Estimates for ideal, clean interfaces

{"formula": "Pnma SrHfO3(010) on F-43m AlAs(100)", "xc": "ML-predicted r²SCAN+rVV10", "interfacial work of separation [J m-2]": 1.9}
{"formula": "I4/mmm Ba4As2O(001) on I4/mcm Ba3SiO5(001)", "xc": "ML-predicted r²SCAN+rVV10", "interfacial work of separation [J m-2]": 1.2}
{"formula": "Im-3m Li(111) on I41md NbAs(001)", "xc": "ML-predicted r²SCAN+rVV10", "interfacial work of separation [J m-2]": 2.4}
{"formula": "P-43m Cu3VSe4(110) on P63mc GaN(11-20)", "xc": "ML-predicted r²SCAN+rVV10", "interfacial work of separation [J m-2]": 0.9}
{"formula": "Pm-3m ScPt(111) on P63/mcm Zr5Si3(0001)", "xc": "ML-predicted r²SCAN+rVV10", "interfacial work of separation [J m-2]": 3.9}
{"formula": "I4/mmm Mn2Au(001) on Fm-3m CaF2(111)", "xc": "ML-predicted r²SCAN+rVV10", "remark": "this method failed a lab check: work of separation", "interfacial work of separation [J m-2]": 0.7}
{"formula": "C2/c Cu6Sn5(001) on Pnma BaI2(101)", "xc": "ML-predicted r²SCAN+rVV10", "remark": "this method failed a lab check: work of separation", "interfacial work of separation [J m-2]": 0.5}
{"formula": "I4/m Zr5Te4(110) on R-3m As(0001)", "xc": "ML-predicted r²SCAN+rVV10", "interfacial work of separation [J m-2]": 0.7}
{"formula": "I-4 Zr3Te(100) on Fd-3m LaRu2(110)", "xc": "ML-predicted r²SCAN+rVV10", "interfacial work of separation [J m-2]": 3.6}
{"formula": "P42/n Zr3Si(100) on P63/mmc Ti2AlC(0001)", "xc": "ML-predicted r²SCAN+rVV10", "interfacial work of separation [J m-2]": 3.5}
{"formula": "P4/nmm AgLaOS(001) on Fdd2 Sr3P4(110)", "xc": "ML-predicted r²SCAN+rVV10", "interfacial work of separation [J m-2]": 1.4}
{"formula": "P21/m HfSe3(10-1) on F-43m InAs(110)", "xc": "ML-predicted r²SCAN+rVV10", "interfacial work of separation [J m-2]": 0.5}
{"formula": "Pm-3n V3Sn(100) on P63mc CdS(11-20)", "xc": "ML-predicted r²SCAN+rVV10", "remark": "this method failed a lab check: work of separation", "interfacial work of separation [J m-2]": 1.9}
{"formula": "P63/mmc Cd(10-10) on Pm-3m AuZn(110)", "xc": "ML-predicted r²SCAN+rVV10", "interfacial work of separation [J m-2]": 1.7}
{"formula": "I-4 Ti3Ge(101) on P63/mmc Hf3Al3C5(0001)", "xc": "ML-predicted r²SCAN+rVV10", "interfacial work of separation [J m-2]": 2.9}
{"formula": "P-3m1 TiTe2(0001) on P63/mcm Hf5Si3(0001)", "xc": "ML-predicted r²SCAN+rVV10", "interfacial work of separation [J m-2]": 1.9}
{"formula": "I41/amd Sn(110) on Pnma PtGe(011)", "xc": "ML-predicted r²SCAN+rVV10", "interfacial work of separation [J m-2]": 1.5}
{"formula": "I-42d MgGeAs2(100) on F-43m SiGe(110)", "xc": "ML-predicted r²SCAN+rVV10", "interfacial work of separation [J m-2]": 1.5}
{"formula": "I4/mmm TiAl3(001) on P-6m2 NbN(10-11)", "xc": "ML-predicted r²SCAN+rVV10", "interfacial work of separation [J m-2]": 4}
{"formula": "Pm-3m Ca3PN(100) on P4/nmm LaOCl(001)", "xc": "ML-predicted r²SCAN+rVV10", "interfacial work of separation [J m-2]": 0.4}
{"formula": "P42/nmc Nb4O5(201) on P63/mmc Ru(10-11)", "xc": "ML-predicted r²SCAN+rVV10", "interfacial work of separation [J m-2]": 3}
{"formula": "P6/mmm HfB2(11-20) on Pca21 Bi2MoO6(100)", "xc": "ML-predicted r²SCAN+rVV10", "remark": "this method failed a lab check: work of separation", "interfacial work of separation [J m-2]": 2.3}
{"formula": "Fm-3m Ag(111) on Pnma Ca2Ge(011)", "xc": "ML-predicted r²SCAN+rVV10", "remark": "this method failed a lab check: work of separation", "interfacial work of separation [J m-2]": 1.3}
{"formula": "Pmmn TaNi3(001) on Pm-3m ScPt3(111)", "xc": "ML-predicted r²SCAN+rVV10", "interfacial work of separation [J m-2]": 4.2}
{"formula": "Pm-3m MgAu(110) on P-3m1 MgBe2N2(10-11)", "xc": "ML-predicted r²SCAN+rVV10", "remark": "this method failed a lab check: work of separation", "interfacial work of separation [J m-2]": 0.7}
{"formula": "P6/mmm YB2(10-10) on Pm-3m PrCd(110)", "xc": "ML-predicted r²SCAN+rVV10", "interfacial work of separation [J m-2]": 3.1}
{"formula": "Pm-3m NdHg(110) on Fd-3m ZrW2(110)", "xc": "ML-predicted r²SCAN+rVV10", "interfacial work of separation [J m-2]": 3.2}
{"formula": "Fm-3m ScS(100) on Pm-3m RuAl(110)", "xc": "ML-predicted r²SCAN+rVV10", "interfacial work of separation [J m-2]": 2.4}
{"formula": "Al(111) on top of BaSO4(100)", "xc": "ML-predicted r²SCAN+rVV10", "remark": "this method failed a lab check: a work of adhesion's change between two substrates", "interfacial work of separation [J m-2]": 0.6}
{"formula": "Fm-3m Pd(111) on Pnma Co2Si(100)", "xc": "ML-predicted r²SCAN+rVV10", "interfacial work of separation [J m-2]": 4.2}
{"formula": "P63/mmc Co(10-10) on P-6m2 WC(11-20)", "xc": "ML-predicted r²SCAN+rVV10", "interfacial work of separation [J m-2]": 4.5}
{"formula": "P4/nmm PaAs2(001) on Pm-3m BaSnO3(100)", "xc": "ML-predicted r²SCAN+rVV10", "remark": "this method failed a lab check: work of separation", "interfacial work of separation [J m-2]": 2}